Learned estimates of DFT results for possibly hypothetical materials (not simulated directly):

Crystal  Method  Remark  Tensile modulus [GPa]
Zn-Ta-Hf-O glass (cation ratio Zn:Ta:Hf = 42:35:23)  ML-r2SCAN+rVV10  a learned potential made the glass  106